A fitted model's guesses for known or invented materials (not calculations)

[ML-r²SCAN] LuRhO3 perovskite, neutral oxygen-site vacancy, O-rich growth conditions: energy of formation = 3.82 eV
[ML-r²SCAN] C4H6PtS6 (P21/c), neutral H vacancy, H-rich: energy of formation = 1.60 eV
[ML-r²SCAN] orthorhombic LaMgO3 (Pnma), neutral oxygen-site vacancy, O-rich growth conditions: energy of formation = -0.10 eV
[ML-r²SCAN] rhombohedral CuFeO2 (R-3m), neutral oxygen-site vacancy, O-rich growth conditions: energy of formation = 4.09 eV
[ML-r²SCAN] SrIn2O4 (Pnma), neutral Sr vacancy, Sr-rich: energy of formation = 8.83 eV
[ML-r²SCAN] orthorhombic Sr8Ni4O15 (Pmmm), neutral oxygen-site vacancy, O-rich growth conditions: energy of formation = 0.45 eV
[ML-r²SCAN] hexagonal Sc2MnNi3 (P6_3/mmc), neutral manganese-site vacancy, Mn-rich growth conditions: energy of formation = 1.77 eV
[ML-r²SCAN] BaP2O6 (P21/c), neutral O vacancy, O-rich: energy of formation = 3.96 eV